Estimates for ideal, clean interfaces

## MoP2 (010) (Cmc2_1) grown on Zr9S2 (001) (I4_1/amd)
ML-predicted r2SCAN+rVV10 results
work of separation: 3.9 J m-2

## Bi (0001) (R-3m) grown on ZnTe (111)B (F-43m)
ML-predicted r2SCAN+rVV10 results
remark: this method failed a lab check: work of separation
work of separation: 0.4 J m-2

## SrHCl (001) (P4/nmm) grown on ZrO2 (001) (P4_2/nmc)
ML-predicted r2SCAN+rVV10 results
work of separation: 0.3 J m-2

## SrHg (111) (Pm-3m) grown on Pd2Si (0001) (P-62m)
ML-predicted r2SCAN+rVV10 results
work of separation: 2 J m-2

## Lu (0001) (P6_3/mmc) grown on Nb6C5 (11-1) (C2/m)
ML-predicted r2SCAN+rVV10 results
work of separation: 4 J m-2

## Os(0001) on ZrN(001) (rock salt structure)
ML-predicted r2SCAN+rVV10 results
remark: this method has passed no lab check, and failed one on pairs that react
work of separation: 3.2 J m-2

## Os(0001) on TeO2(101) (paratellurite structure)
ML-predicted r2SCAN+rVV10 results
remark: this method failed a lab check: a work of adhesion's change between two substrates
work of separation: 1.1 J m-2

## Pnma Sr3SiO(100) on Fm-3m NaCl(110)
ML-predicted r2SCAN+rVV10 results
work of separation: 0.4 J m-2

## interface between Co (0001) and Ta2B (101)
ML-predicted r2SCAN+rVV10 results
remark: this method has passed no lab check, and failed one on pairs that react
work of separation: 4.5 J m-2

## IrGe (011) (Pnma) grown on Hf2Ge (101) (I4/mcm)
ML-predicted r2SCAN+rVV10 results
work of separation: 3.6 J m-2

## Pm-3m TmIn3(100) on R-3m NaTlO2(10-14)
ML-predicted r2SCAN+rVV10 results
remark: this method failed a lab check: work of separation
work of separation: 1.9 J m-2

## ZrS (001) (P4/nmm) grown on SrNbO3 (101) (Pnma)
ML-predicted r2SCAN+rVV10 results
work of separation: 1.1 J m-2

## MoC (11-20) (P-6m2) grown on YSi2 (10-11) (P6/mmm)
ML-predicted r2SCAN+rVV10 results
work of separation: 2.8 J m-2

## Hf3Al3C5 (0001) (P6_3/mmc) grown on RuTe2 (111) (Pa-3)
ML-predicted r2SCAN+rVV10 results
remark: this method failed a lab check: work of separation
work of separation: 2 J m-2

## Pd3Sn (100) (Pm-3m) grown on Ag2F (10-10) (P-3m1)
ML-predicted r2SCAN+rVV10 results
work of separation: 1.8 J m-2

## Ni3Si (110) (Pm-3m) grown on CaMg2N2 (0001) (P-3m1)
ML-predicted r2SCAN+rVV10 results
remark: this method failed a lab check: work of separation
work of separation: 2.1 J m-2

## MnPt (001) (P4/mmm) grown on ThGe (100) (Fm-3m)
ML-predicted r2SCAN+rVV10 results
work of separation: 3 J m-2

## Ac (100) (Fm-3m) grown on Co2MnSi (111) (Fm-3m)
ML-predicted r2SCAN+rVV10 results
work of separation: 3.2 J m-2

## TbN (100) (Fm-3m) grown on RbTmO2 (0001) (R-3m)
ML-predicted r2SCAN+rVV10 results
work of separation: 0.2 J m-2

## Sm (0001) (P6_3/mmc) grown on AlF3 (0001) (R-3c)
ML-predicted r2SCAN+rVV10 results
remark: this method failed a lab check: work of separation
work of separation: 1 J m-2

## ThSe (100) (Fm-3m) grown on BaF2 (110) (Fm-3m)
ML-predicted r2SCAN+rVV10 results
remark: this method failed a lab check: work of separation
work of separation: 0.8 J m-2

## P63/mmc Ru2B3(10-12) on I4/mcm TiSb2(110)
ML-predicted r2SCAN+rVV10 results
work of separation: 3.1 J m-2

## BaHCl (101) (P4/nmm) grown on RbH (100) (Fm-3m)
ML-predicted r2SCAN+rVV10 results
work of separation: 0.3 J m-2

## AcH2 (111) (Fm-3m) grown on Ir4Si5 (100) (P2_1/m)
ML-predicted r2SCAN+rVV10 results
work of separation: 1.9 J m-2

## RbTbSe2 (0001) (R-3m) grown on SrCuAs (11-20) (P6_3/mmc)
ML-predicted r2SCAN+rVV10 results
work of separation: 0.5 J m-2

## Pnma SrSnO3(001) on R-3c AlF3(11-20)
ML-predicted r2SCAN+rVV10 results
work of separation: 1.6 J m-2

## YI3 (0001) (R-3) grown on LiBr (100) (Fm-3m)
ML-predicted r2SCAN+rVV10 results
work of separation: 0.2 J m-2

## Mo2N (101) (I4_1/amd) grown on Cr3Si (100) (Pm-3n)
ML-predicted r2SCAN+rVV10 results
work of separation: 5.3 J m-2

## ThP (100) (Fm-3m) grown on InN (10-10) (P6_3mc)
ML-predicted r2SCAN+rVV10 results
remark: this method failed a lab check: work of separation
work of separation: 1.7 J m-2

## Pd4S (110) (P-42_1c) grown on Er2O2Se (01-11) (P-3m1)
ML-predicted r2SCAN+rVV10 results
remark: this method failed a lab check: work of separation
work of separation: 1.4 J m-2

## MoB2 (01-12) (R-3m) grown on NbSb2 (20-1) (C2/m)
ML-predicted r2SCAN+rVV10 results
work of separation: 2.1 J m-2

## Co2FeSi (111) (Fm-3m) grown on Rb2PtCl6 (110) (Fm-3m)
ML-predicted r2SCAN+rVV10 results
remark: this method failed a lab check: work of separation
work of separation: 1.1 J m-2